Estimated by a model fitted to DFT

[estimated HSE06] 3C-SiC, complex of substitutional F on the Si sublattice and a Ni interstitial: binding energy associated with F_Si(0) + Ni_i(0) → F_Si–Ni_i(0) = 1.86 eV
[surrogate HSE06] bixbyite In2O3, complex of Y on the In site and a F_i interstitial: binding energy when E_F lies at mid-gap = 0.5 eV
[ML-HSE06] theta-Al2O3, nearest-neighbor pair of substitutional lanthanum on the aluminum sublattice and gallium in place of one aluminum atom: binding energy (positive if they attract) (between neutral defects) = 0.03 eV
[estimated HSE06] cubic BN, Zr on the B sublattice immediately neighbouring the O-on-N substitution: binding energy for E_F pinned at the valence band's top = -0.19 eV
[ML-HSE06] β-Si3N4, Ag_Si-In_Si pair: binding energy (positive if they attract) (Fermi level at mid-gap) = -0.8 eV
[ML-HSE06] silicon, C_Si substitution paired with Lu replacing a Si atom: binding energy (positive if they attract) (between neutral defects) = 1.05 eV
[ML-predicted HSE06] polar orthorhombic HfO2, interstitial Co atom and a vacant O site on neighbouring sites: binding energy of the pair in charge state +5 = -0.65 eV
[ML-estimated HSE06] crystalline InGaZnO4, with Ga and Zn ordered in rows, nearest-neighbor pair of interstitial F and a S_O substitution: pair binding energy (S_O(+2) + F_i(-1) → S_O–F_i(+1)) = 1.77 eV